Machine-learning estimates, not calculations

LaPb3(110) covered by tin(110) by surrogate r2SCAN+rVV10 → work of separation (WoS) 1.3 J/m^2